Estimated by a model fitted to DFT

## YNiSb(110) on a copper germanium selenide (010) substrate
ML-predicted r2SCAN+rVV10 results
work of separation per unit area: 1.7 J m⁻²

## lutetium(10-10) on a ruthenium monosilicide (100) substrate
ML-predicted r2SCAN+rVV10 results
remark: this method failed a lab check: work of separation
work of separation per unit area: 3.93 J m⁻²

## Nb2AlC(0001) on a disilicon dinitride oxide (110) substrate
ML-predicted r2SCAN+rVV10 results
remark: this method failed a lab check: work of separation
work of separation per unit area: 2.83 J m⁻²

## BaNb4O6(001) on a cubic cadmium selenide (100) substrate
ML-predicted r2SCAN+rVV10 results
remark: this method failed a lab check: work of separation
work of separation per unit area: 1.15 J m⁻²